Surrogate-model predictions

1. hexagonal Co(0001)/NdZn(110) stack: ML-estimated r²SCAN+rVV10 separation work 3.13 J/m2
2. Cu(111)/Fe(100) stack: ML-estimated r²SCAN+rVV10 separation work 3.25 J/m2
3. bcc W(110)/Li2AgSb(100) stack: ML-estimated r²SCAN+rVV10 (remark: this method failed a lab check: work of separation) separation work 2.31 J/m2
4. InF3(01-12)/BaI2(001) stack: ML-estimated r²SCAN+rVV10 separation work 0.68 J/m2
5. Mo2C(101)/IrGe4(0001) stack: ML-estimated r²SCAN+rVV10 separation work 3.4 J/m2
6. BaAg5(0001)/PbClF(001) stack: ML-estimated r²SCAN+rVV10 (remark: this method failed a lab check: work of separation) separation work 0.57 J/m2
7. Ta6S(10-1)/CoSn2(101) stack: ML-estimated r²SCAN+rVV10 separation work 2.77 J/m2
8. ZrSi2(021)/PtSn2(111) stack: ML-estimated r²SCAN+rVV10 separation work 1.51 J/m2
9. Bi(0001)/LaGaO3(010) interface: ML-estimated r²SCAN+rVV10 (remark: this method failed a lab check: a work of adhesion's change between two substrates) ideal work of separation (W_sep) 1 J/m2
10. P63/mmc Tm(10-11) on P63/mmc Nb2AlC(0001): ML-estimated r²SCAN+rVV10 separation work 3.46 J/m2
11. Zr(0001)/TiSi(001) stack: ML-estimated r²SCAN+rVV10 separation work 3.38 J/m2
12. P63/mmc Ti3Al(10-10) on C2/m TaSb2(10-1): ML-estimated r²SCAN+rVV10 separation work 2.87 J/m2
13. LaTe(100)/BaSnO3(100) stack: ML-estimated r²SCAN+rVV10 (remark: this method failed a lab check: work of separation) separation work 2.44 J/m2
14. AgMg(110)/Nb-terminated Nb2AlC(0001) interface: ML-estimated r²SCAN+rVV10 (remark: this method has passed no lab check, and failed one on pairs that react) ideal work of separation (W_sep) 3.29 J/m2
15. VB(010)/ZnTe(110) stack: ML-estimated r²SCAN+rVV10 (remark: this method failed a lab check: work of separation) separation work 2.22 J/m2
16. Pm-3m PrCd(110) on Pm-3m YZn(100): ML-estimated r²SCAN+rVV10 separation work 2.12 J/m2
17. Fm-3m Al(110) on C2/c GdNbO4(110): ML-estimated r²SCAN+rVV10 (remark: this method failed a lab check: work of separation) separation work 0.92 J/m2
18. Fm-3m NdTe(100) on Fd-3m MgCu2(100): ML-estimated r²SCAN+rVV10 separation work 1.39 J/m2
19. MoC(10-10)/TaP(001) stack: ML-estimated r²SCAN+rVV10 separation work 5.56 J/m2
20. P21/m TaSe3(001) on Pm-3m YPt3(110): ML-estimated r²SCAN+rVV10 separation work 2.08 J/m2
21. Pm-3m TbMg(111) on P-62m TaN(11-20): ML-estimated r²SCAN+rVV10 separation work 2.83 J/m2
22. Al(111)/KMgF3(110) interface: ML-estimated r²SCAN+rVV10 (remark: this method failed a lab check: a work of adhesion's change between two substrates) ideal work of separation (W_sep) 0.5 J/m2
23. Pm-3m LaPb3(100) on P4/mbm Nb3B2(100): ML-estimated r²SCAN+rVV10 separation work 2.31 J/m2
24. cubic GeTe(110)/BaCu2S2(001) stack: ML-estimated r²SCAN+rVV10 separation work 0.71 J/m2
25. PdSi(011)/IrO2(101) stack: ML-estimated r²SCAN+rVV10 separation work 2.82 J/m2
26. C2/c BiVO4(110) on Pnma BaCO3(001): ML-estimated r²SCAN+rVV10 separation work 0.76 J/m2
27. Nb2C(100)/1T'-MoTe2(001) stack: ML-estimated r²SCAN+rVV10 separation work 1.77 J/m2
28. HfIr3(100)/Pt(111) stack: ML-estimated r²SCAN+rVV10 separation work 5.59 J/m2
29. monoclinic MoO2(100)/MgPSe3(0001) stack: ML-estimated r²SCAN+rVV10 (remark: this method failed a lab check: work of separation) separation work 0.41 J/m2
30. P63/mcm Zr5Al3C(10-11) on Fm-3m Ir(100): ML-estimated r²SCAN+rVV10 separation work 5.64 J/m2
31. BaAg2(011)/ZrB2(10-11) stack: ML-estimated r²SCAN+rVV10 separation work 1.79 J/m2
32. Ti2O(0001)/Nb3Te(111) stack: ML-estimated r²SCAN+rVV10 separation work 4.3 J/m2